Estimates from a network trained on simulations

Compound  Space group  Method  450 nm reflectance [%]
Hf6Ni5Ga  Immm, orthorhombic  ML-r2SCAN  44.0
BaSr3In3  R-3m  ML-r2SCAN  51.2
IrNiAsZn  I-4m2, tetragonal  ML-r2SCAN  50.6
TiTa3W4  Im-3m, cubic  ML-r2SCAN  48.0
Y2Ga4Ge3Sb  P-4m2, tetragonal  ML-r2SCAN  64.2
Zr4AgAl3  P4/mmm, tetragonal  ML-r2SCAN  49.3
LaRhZn2Al  Imm2, orthorhombic  ML-r2SCAN  52.0
Mg8Sn2Al  C2/m, monoclinic  ML-r2SCAN  78.0